ML-r²SCAN gives MoNb deposited on a-Al₂O₃, with 2 O/nm² at the interface (remark: a learned potential made the glass) a unrelaxed work of separation of 2.38 J/m².

ML-r²SCAN gives largely disordered IrPb deposited on a-HfO₂ (remark: a learned potential made the glass) a unrelaxed work of separation of 0.55 J/m².